ML-HSE06 with spin-orbit coupling where it matters, over all directions predicts that Na2Mg6(CO3)7 in P-3c1 has a m$_{e}$* of 1.1 m_0.

ML-r2SCAN meta-GGA gives the (210) surface of Ti5Se4 in I4/m a work function of 3.5 eV.

ML-r2SCAN meta-GGA predicts that the CuZr$_{2}$LuO$_{6}$(001) surface in P2$_{1}$, monoclinic has an ionization energy of 5.5 eV.

ML-r2SCAN meta-GGA predicts that Mn$_{4}$Ni$_{3}$B$_{6}$Pd$_{2}$ in P-3m1, trigonal has a rigidity modulus of 88 GPa.

an ML model of the study of adsorption in HSE06+D4 (starting from r²SCAN's structures) gives the Cu$_{4}$Ce$_{3}$P$_{4}$O$_{2}$(107) surface in I4/mmm, tetragonal a HSE06+D4 adsorption energy of hydrogen of -0.6 eV.

ML-r2SCAN meta-GGA gives Ba4ScS in Cmcm a K$_{0}$ of 12 GPa.

ML-r²SCAN with HSE06 band edges gives a Ba$_{Ca}$ center in Ca$_{5}$BaO$_{6}$ in C2/m, monoclinic (defect formation energy minimized over growth conditions) (remark: further charges may be stable) a defect formation energy E^f for a mid-gap Fermi level of 0.6 eV.

ML-r²SCAN+rVV10 gives amorphous Hf-Al-Y-O-N (cation ratio Hf:Al:Y = 45:40:15, N/(N+O) = 0.33) (remark: a learned potential made the glass) a ρ of 6.9 g/cm³.

ML-r2SCAN meta-GGA gives the (001) surface of MgNd2Ga2O7 in P21/c (remark: 4f levels left out) an ionization energy of 6.2 eV.

ML-r2SCAN meta-GGA predicts that AlPr2Li4SiS8 in #1 has a m$_{e}$* of 1.1 m_0.

ML-r²SCAN+rVV10 gives a film of Bi(01-12) [R-3m] on Sr$_{2}$PdO$_{3}$(001) [Immm] (remark: this method failed a lab check) an interface separation energy of 0.4 J m⁻².

ML-r²SCAN+rVV10 with HSE06 band edges gives a film of Cu(111) [Fm-3m] on HgCdTe$_{2}$(112) [P-4m2] [zincblende (110)] (remark: this method failed a lab check) a φ$_{Bn}$ of -0.4 eV.